compound & method & remark & reversible work of separation per unit interface area [J m⁻²] \\
\hline
BL SrHBr & ML-r²SCAN+rVV10 & this method failed a lab check & 0.32 \\